Output of a DFT surrogate for materials that may not exist:

Calculations on oxygen-site carbon in Al₁₇O₂₁N₃ (P1, No. 1) with ML-HSE (remark: further charges may be stable) yield a transition level above valence band (0/-1) of 2.07 eV.
Calculations on a (112)-oriented surface of Fe₅In₃ (I4/mcm, No. 140) with ML-r²SCAN yield a work function of 4.17 eV.